Rough figures, taken from calculations and perturbed at random

At the approximate r2SCAN meta-GGA level, vacancy-assisted diffusion of substitutional chlorine on oxygen sites in wurtzite beryllium oxide (q=+1) (remark: At the highest saddle the closed shell isn't the lowest electronic state) shows an E_mig within the (0 0 1) plane of 4.88 eV. At the approximate HSE06 hybrid DFT level, migration of the zirconium interstitial in bulk 2H-molybdenum disulfide (q=0) (remark: In r2SCAN a form with the displaced host atom further from the guest, or the host further rearranged, lies up to 0.3 eV below the lowest compact form) shows an E_mig within the (0 0 1) plane of 1.64 eV. According to approximate r2SCAN meta-GGA, migration of the boron interstitial in Ir (iridium) has a 3D migration barrier of 2.36 eV. According to approximate HSE06 hybrid DFT, Pt migration by the interstitial mechanism in C (Fd-3m) (diamond-cubic, charge 0) has a 3D migration barrier of 4.67 eV. According to approximate r2SCAN meta-GGA, H migration by the interstitial mechanism in SiC (P63mc) (4H, charge -1) has an E_mig within the (0 0 1) plane of 2.56 eV. At the approximate r2SCAN meta-GGA level, migration of the ruthenium interstitial in zircon-type ZrSiO4 (q=+1, unpaired electrons: 1) (remark: If the spin changes on the way, to 3 unpaired electrons, the barrier in r2SCAN could be as low as 1.00 eV; If the spin changes on the way, to 3 unpaired electrons, the barrier in HSE06 could be as low as 1.02 eV) shows an Em (along [0 0 1] and possibly other directions) of 1.28 eV. At the approximate HSE06 hybrid DFT level, vacancy-assisted diffusion of substitutional gallium on aluminum sites in corundum alumina (q=-3) shows a 3D migration barrier of 2.01 eV. According to approximate r2SCAN meta-GGA, vacancy-assisted diffusion of substitutional sulfur on nitrogen sites in GaN (gallium nitride) (q=+2) (remark: The guest and the vacancy have formal charges of one sign, so they may repel, and be kept together only by the definition) has an E_mig within the (0 0 1) plane of 4.34 eV. According to approximate r2SCAN meta-GGA, migration of the hydrogen interstitial in rutile germanium dioxide (q=+1) has an energy barrier for migration along [0 0 1] of 0.68 eV. At the approximate r2SCAN meta-GGA level, migration of the germanium interstitial in hexagonal lanthanum oxide (q=+4) (remark: The lowest form's or the saddle's largest moves, in the smaller cell and then in HSE06, add up to over 0.8 Å, so HSE06's value is less sure) shows an E_mig within the (0 0 1) plane of 1.5 eV. At the approximate r2SCAN meta-GGA level, vacancy-assisted diffusion of substitutional niobium on zirconium sites in monoclinic zirconia (q=-3) shows an energy barrier for migration along [0 0 1] of 3.55 eV. According to approximate r2SCAN meta-GGA, H migration by the interstitial mechanism in YF3 (Pnma) (orthorhombic, charge -1) has a 3D migration barrier of 0.37 eV. According to approximate HSE06 hybrid DFT, vacancy-assisted diffusion of substitutional chlorine on tellurium sites in CdTe (cadmium telluride) (q=+3) (remark: The guest and the vacancy have formal charges of one sign, so they may repel, and be kept together only by the definition; The lowest form's or the saddle's largest moves, in the smaller cell and then in HSE06, add up to over 0.8 Å, so HSE06's value is less sure) has a 3D migration barrier of 1.2 eV. At the approximate r2SCAN meta-GGA level, migration of the vanadium interstitial in monoclinic hafnium oxide (q=+2, unpaired electrons: 3) shows an energy barrier for migration along [1 0 1] of 2.84 eV. At the approximate r2SCAN meta-GGA level, migration of the manganese interstitial in orthorhombic disilicon dinitride oxide (q=0, unpaired electrons: 3) (remark: In HSE06 the form with 5 unpaired electrons is 0.12 eV lower, and its own barrier is 0.47 eV) shows an energy barrier for migration along [0 0 1] of 0.37 eV. According to approximate r2SCAN meta-GGA, Ga migration by the vacancy mechanism in Ge (Fd-3m) (diamond-cubic, on Ge's site, paired with a vacancy of Ge, charge -2, unpaired electrons: 1) (remark: The final single points moved r2SCAN's barrier by -0.14 eV, so it depends on the k-points, or on which electronic state a run finds; At the lowest form or the saddle a carrier is only weakly bound, and spreads over much of the supercell; The program warned of excitonic_instability at the lowest form or on the highest hop, so an electronic state may not be the lowest) has a 3D migration barrier of 0.56 eV.